# Surrogate-model predictions for known or invented materials

Task: estimate the ML-DFT-r2SCAN result for Mo₃Te₃I (space group R-3, no. 148).
Answer: bulk modulus K 31.5 GPa